Surrogate-model predictions

With ML-estimated HSE06, we obtain for a complex of a Nb_Si substitution and a vacant oxygen site in HfSiO4 [I41/amd] (remark: shallow levels aren't counted) a transition level above valence band (+1/0) of 4.28 eV.